ordered Mg0.25Zn0.75S (P-4m2), temperature: 300
functional: ML-r2SCAN+rVV10
isotopically pure average lattice thermal conductivity at 300 K (r2SCAN, BTE): 20.0 W m-1 K-1

Ca4PS2Cl (I4/mmm)
functional: ML-HSE06
predicted E_gap: 2.09 eV

Cu6Zn3As4S12 (R3), P on S's site
functional: ML-DD-RSH-CAM
remark: further charges may be stable
(0/-) defect level above the top of the valence band: 0.52 eV

cubic BaO(100)/tetragonal MgGeP2(110) heterointerface
functional: ML-r2SCAN+rVV10 with HSE06 band edges
valence band lineup (BaO measured from MgGeP2): -0.79 eV

MnAl9PC7O7 (C2/m)
functional: ML-r2SCAN
bulk modulus B0: 164 GPa

I4/mcm CsN3(100) on Fm-3m PbSe(111)
functional: ML-r2SCAN+rVV10
remark: this method failed a lab check
interfacial work of separation: 0.33 J m⁻²

Y4Ni3Ge (Pm)
functional: ML-r2SCAN
bulk modulus B0: 81 GPa

non-crystalline germanium lutetium hafnium oxide (Ge0.47Lu0.27Hf0.26O1.865)
functional: ML-r2SCAN with HSE06's shift
remark: a learned potential made the glass; this method failed a lab check
predicted Tauc gap: 4.87 eV